Estimates, from a fitted model

For each compound: ML-estimated Young's modulus [gigapascals]; ML-estimated atomic volume Ω [Å³]; ML-estimated formation enthalpy [eV atom⁻¹]
Nb7B: 189 16.6 -0.16
Lu2SrBi2O7: 113 15.2 -2.62
Pt3.7Ni0.3: 194 14.8 0.03
Dy5Fe4Si6Ru5Rh12: 198 15.3 -0.73
SrY2Al2O7 [I4/mmm]: 266 11.3 -3.65
Cl4MnO12: 24.8 14.8 -0.25
La3MnSb5: 70 28 -1.03
LaGd2Ni9: 139 15.0 -0.33